Machine-learning estimates, not calculations

hexagonal YGa2(10-11) covered by orthorhombic Cu3Sn(021); ML-r2SCAN+rVV10; separation work 2.21 J/m^2
mullite-type Bi2Al4O9(001) covered by tetragonal K2MgH4(001); ML-r2SCAN+rVV10; separation work 0.45 J/m^2
cubic SrN2O6(110) covered by orthorhombic Ru2Si(010); ML-r2SCAN+rVV10 (remark: this method failed a lab check: work of separation); separation work 0.9 J/m^2
tetragonal CuAu(101) covered by C15 PrPt2(111); ML-r2SCAN+rVV10; separation work 2.77 J/m^2
orthorhombic LaYO3(100) covered by face-centered cubic Pd(111); ML-r2SCAN+rVV10 (remark: this method failed a lab check: work of separation); separation work 1.63 J/m^2
antifluorite Rh2P(110) covered by L12 ScRh3(111); ML-r2SCAN+rVV10; separation work 3.66 J/m^2
trigonal ZrSe2(0001) covered by rhombohedral KErTe2(10-11); ML-r2SCAN+rVV10; separation work 0.22 J/m^2
I4/mmm NbGa3(001) on P63/m Sr3GaN3(0001); ML-r2SCAN+rVV10 (remark: this method failed a lab check: work of separation); separation work 1.51 J/m^2
orthorhombic Sb2S3(101) covered by cubic YMg(110); ML-r2SCAN+rVV10 (remark: this method failed a lab check: work of separation); separation work 2.54 J/m^2
orthorhombic Ca2SnO4(101) covered by CaF2-type NiSi2(110); ML-r2SCAN+rVV10 (remark: this method failed a lab check: work of separation); separation work 1.51 J/m^2
cubic KZnF3(100) covered by cubic YZn(100); ML-r2SCAN+rVV10 (remark: this method failed a lab check: work of separation); separation work 2.5 J/m^2
cubic LiBr(100) covered by orthorhombic NiGe(001); ML-r2SCAN+rVV10 (remark: this method failed a lab check: work of separation); separation work 0.31 J/m^2
P42/n Hf3Ge(100) on P-6m2 TaN(10-10); ML-r2SCAN+rVV10; separation work 3.48 J/m^2
Al(001) on Sc-ended ScB2(11−21) (aluminium diboride structure); ML-r2SCAN+rVV10 (remark: this method has passed no lab check, and failed one on pairs that react); ideal work of separation (W_sep) 2.09 J/m^2
Cmcm YGe(111) on P-6m2 MoC(11-20); ML-r2SCAN+rVV10; separation work 2.97 J/m^2
Imma Zn2SnO4(001) [spinel (100)] on I4/mcm SrS2(001); ML-r2SCAN+rVV10; separation work 1.11 J/m^2
Fm-3m ZrC(100) on I41/amd ZrSiO4(110); ML-r2SCAN+rVV10 (remark: this method failed a lab check: work of separation); separation work 0.7 J/m^2
Pmmn Cu3Al(021) on I4/mmm Ba2PbO4(001); ML-r2SCAN+rVV10 (remark: this method failed a lab check: work of separation); separation work 1.72 J/m^2
Pm-3m HfIr3(111) on P63/m Ti3Se4(10-10); ML-r2SCAN+rVV10; separation work 2.46 J/m^2
t-HfO2(100) covered by cubic Laves phase YRh2(110); ML-r2SCAN+rVV10 (remark: this method failed a lab check: work of separation); separation work 2.27 J/m^2
cubic ErAuSn(110) covered by L12 Ni3Si(110); ML-r2SCAN+rVV10 (remark: this method failed a lab check: work of separation); separation work 3.58 J/m^2
rhombohedral Ga2O3(01-12) covered by β-DyH2(110); ML-r2SCAN+rVV10 (remark: this method failed a lab check: work of separation); separation work 2.05 J/m^2
P63/mmc Mg(0001) on Fm-3m LaMg3(111); ML-r2SCAN+rVV10; separation work 1.53 J/m^2
Pmmn Cu3Ge(001) on P4/mmm BaNb4O6(001); ML-r2SCAN+rVV10; separation work 1.33 J/m^2
hexagonal Re(0001) covered by cubic Laves phase YRh2(100); ML-r2SCAN+rVV10; separation work 3.89 J/m^2
P6/mmm ThIr5(10-10) on P-31m CaSb2O6(11-20); ML-r2SCAN+rVV10 (remark: this method failed a lab check: work of separation); separation work 3.6 J/m^2
P63/mmc Ti3AlC2(0001) on Fm-3m Ir2P(100); ML-r2SCAN+rVV10; separation work 6.21 J/m^2
P6/mmm HfB2(0001) on C2/c Y2MoO6(110); ML-r2SCAN+rVV10 (remark: this method failed a lab check: work of separation); separation work 2.9 J/m^2
Na(110)/Na2O(110) stack; ML-r2SCAN+rVV10 (remark: this method failed a lab check: a work of adhesion's change between two substrates); ideal work of separation (W_sep) 0.57 J/m^2
trigonal AlPO4(0001) covered by tetragonal Ta2Si(112); ML-r2SCAN+rVV10 (remark: this method failed a lab check: work of separation); separation work 2.51 J/m^2
orthorhombic FeAl6(001) covered by face-centered cubic Au(111); ML-r2SCAN+rVV10; separation work 2.77 J/m^2
P21/m Bi2In4S9(001) on P43212 Cu2S(100); ML-r2SCAN+rVV10; separation work 0.69 J/m^2